Approximate values: calculated results with some random noise added.

Checked the approximate r2SCAN+rVV10 with HSE06 band edges hole Schottky barrier for Pm-3m Pd3Sn(111) on P63/mmc MoS2(0001) (remark: this method failed a lab check: a barrier's change between two metals on one substrate) and got 0.64 eV.
If you need the hole Schottky barrier for the Au$_{5}$Sn/diamond(100) interface (remark: this method failed its lab check), approximate r2SCAN with HSE06 band edges gives 0.52 eV.
Within approximate r2SCAN+rVV10 with HSE06 band edges, the hole Schottky barrier for Pm-3m YPd3(110) on R-3m LiRhO2(10-14) (remark: this method failed a lab check: a barrier's change between two metals on one substrate) comes to about 1.45 eV.
In this work, the hole Schottky barrier for the Fm$\bar{3}$m TaN(100)/I4/m Ba$_{2}$CaWO$_{6}$(110) contact (remark: this method failed a lab check: a barrier's change between two metals on one substrate) at the approximate r2SCAN+rVV10 with HSE06 band edges level is 4.08 eV.
Checked the approximate r2SCAN with HSE06 band edges hole Schottky barrier for the PtGe/ZnO(10$\bar{1}$0) interface (remark: this method failed its lab check) and got 2.45 eV.
In this work, the hole Schottky barrier for the Ba/SiGe(100) interface at the approximate r2SCAN with HSE06 band edges level is 0.56 eV.
[approximate r2SCAN with HSE06 band edges] The hole Schottky barrier for the BaSi$_{6}$/4H-SiC(0001) interface (remark: this method failed its lab check) is 1.52 eV.
Turning to the ZrC/CdS(000$\bar{1}$) interface (remark: this method failed a lab check: a barrier's change between two contacts on one III–V crystal; this method failed a lab check: a barrier's change between two nitrides or other such compounds on Si or Ge), the approximate r2SCAN with HSE06 band edges hole Schottky barrier amounts to 2.7 eV.
Within the approximate r2SCAN with HSE06 band edges approximation, the hole Schottky barrier for the Pd$_{2}$Ga/InGaP$_{2}$(001) interface (remark: this method failed its lab check) takes the value about 0.80 eV.
Property: hole Schottky barrier; system: the I4/mcm Ta$_{2}$Ni(211)/R$\bar{3}$m B$_{6}$P(10$\bar{1}$1) contact (remark: this method failed a lab check: a barrier's change between two metals on one substrate); approximate r2SCAN+rVV10 with HSE06 band edges value: about 1.43 eV.
Here the hole Schottky barrier for ReSi on Si(111), with segregated Ge (remark: this method failed its lab check) is given by approximate r2SCAN with HSE06 band edges as about 0.63 eV.
In the approximate r2SCAN with HSE06 band edges description of the ZrNi$_{2}$Ga/Ge(110) interface (remark: this method failed its lab check), the hole Schottky barrier is -0.2 eV.
Within approximate r2SCAN+rVV10 with HSE06 band edges, the hole Schottky barrier for the I4/mmm VNi$_{3}$(101)/P2$_{1}$/c Sr$_{2}$B$_{2}$O$_{5}$(001) contact (remark: this method failed a lab check: a barrier's change between two metals on one substrate) comes to about 4.80 eV.
The approximate r2SCAN with HSE06 band edges functional places the hole Schottky barrier for the Hf$_{5}$Si$_{3}$/Si(100) interface, with interfacial Ti (remark: this method failed its lab check) at about 1.13 eV.
[approximate r2SCAN with HSE06 band edges] The hole Schottky barrier for the C$_{49}$-TiSi$_{2}$/H-terminated diamond(100) interface (remark: this method failed its lab check) is about 1.51 eV.
